# A fitted model's guesses for real and hypothetical materials

According to ML-DD-RSH-CAM, Al on Si's site in SnSi2S6 in C2/c (remark: further charges may be stable) has a (-/0) CTL above the VBM of 0.95 eV.
At the ML-r2SCAN+rVV10 level, monoclinic lutetium oxysulfide in #7 (temperature: 300) shows an average lattice thermal conductivity κL at 300 K without isotope scattering (Boltzmann transport equation, r2SCAN) of 11.5 W/(m K).
According to ML-DFT (r2SCAN), cubic MoRhV6 in #200 has a rigidity modulus of 81 GPa.
According to ML-DFT (r2SCAN), Ti17Si10Al7.6O65.4 glass (remark: a learned potential made the glass) has a formation energy of -2.98 eV per atom.
At the ML model of a dielectric-dependent hybrid with spin–orbit coupling level, the β-Al0.75In0.5Ga0.75O3/β-Al0.75Ga1.25O3 heterojunction, (001) orientation, at the in-plane lattice constant of β-Al0.5In0.5GaO3 (remark: this method failed a lab check) shows a CBO (β-Al0.75Ga1.25O3 − β-Al0.75In0.5Ga0.75O3) of 0.40 eV.
According to ML-r2SCAN+rVV10, amorphous Al54Hf46 oxynitride with 85% N (remark: a learned potential made the glass) has a formation energy of -1.80 eV per atom.
According to ML-DFT (r2SCAN), the largely disordered MoCr/a-Al2O3 interface (remark: a learned potential made the glass; this method failed a lab check) has an effective gate work function φm,eff of 4.07 eV.
At the ML-DFT (r2SCAN) level, MnCo4Se8 in F-43m shows a predicted E_gap of 0.00 eV.
At the ML-r2SCAN with hybrid band edges level, amorphous Si0.8La0.2O1.9 on InP (remark: a learned potential made the glass; this method failed a lab check) shows a CBO (Si0.8La0.2O1.9 − InP) of 3.98 eV.
According to ML-DFT (r2SCAN), trigonal Ga5Mg9N16Ta6 in #156 has an incompressibility of 195 GPa.
According to ML-hybrid DFT (HSE06), NaSr3TaS6 in R-3c has a predicted E_gap of 2.26 eV.
According to ML-DFT (r2SCAN), Mg30.4Ta11.2O58.4 glass (remark: a learned potential made the glass) has a formation energy of -2.89 eV per atom.
According to ML-r2SCAN with hybrid band edges, the GaN/a-Be2In2O5 interface (remark: a learned potential made the glass; this method failed a lab check) has a CBO (Be2In2O5 − GaN) of -0.55 eV.
At the ML-DD-RSH-CAM level, a substitutional F impurity at the S site in monoclinic silicon disulfide in #14 (remark: further charges may be stable) shows a (-/0) CTL above the VBM of 3.25 eV.
According to ML-HSE06 with spin–orbit coupling, the AlP0.6875Sb0.3125/Ge heterojunction, (001) orientation, at the in-plane lattice constant of GaAs (remark: this method failed a lab check) has a CBO (Ge − AlP0.6875Sb0.3125) of 0.19 eV.
According to ML-DFT (r2SCAN), Y2B3Si2 in Cmmm has an electrical resistivity at 300 K of 21.6 μΩ·cm.
At the ML-r2SCAN with HSE06 band edges level, Nb on W's site in Mg3WO6 in R-3 (in the growth that favours it most) (remark: further charges may be stable) shows a formation energy for EF in the middle of the band gap of 0.86 eV.
According to ML-DFT (r2SCAN), K3CuSnSi3 in Pmn21 has a predicted E_gap of 1.18 eV.
At the ML-r2SCAN+rVV10 level, tetragonal Ag22Cd17S8 in #115 shows a predicted E_gap of 0.00 eV.
According to ML-HSE06 with spin–orbit coupling, the In0.0625Ga0.9375P/Zn0.9375Mg0.0625Se heterojunction, (110) orientation, at the in-plane lattice constant of Ge (remark: this method failed a lab check) has a CBO (Zn0.9375Mg0.0625Se − In0.0625Ga0.9375P) of -0.07 eV.
According to ML-r2SCAN+rVV10 with HSE06 band edges, orthorhombic PbBr2(100) grown on cubic AlP(110) has a VBO (PbBr2 − AlP) of -1.09 eV.
According to ML-r2SCAN+rVV10, amorphous Ti57Te26Se13Sb4 (remark: a learned potential made the glass) has a formation energy of -0.61 eV per atom.
At the ML-hybrid DFT (HSE06) level, LaCuZnTeO6 in Pc shows a predicted E_gap of 1.85 eV.
According to ML-r2SCAN+rVV10, tetragonal CeIn6Zr in #123 has a formation energy per atom of -0.44 eV per atom.